Approximate values from a learned model for real and hypothetical materials (not calculations)

Crystal; Method; Remark; Young's modulus [GPa]
melt-quenched amorphous Hf0.65Si0.22Nb0.13O1.742N0.215; ML-r²SCAN+rVV10; a learned potential made the glass; 127
melt-quenched amorphous Zr0.48Hf0.41Al0.07Si0.04O1.108N0.571; ML-r²SCAN+rVV10; a learned potential made the glass; 153
melt-quenched amorphous Si0.49P0.42Zn0.09O0.952N0.779; ML-r²SCAN+rVV10; a learned potential made the glass; 125
a-Co67B13Ti7Zr13; ML-r2SCAN; "a learned potential made the glass; the modulus is about 15% above a fully relaxed glass's"; 149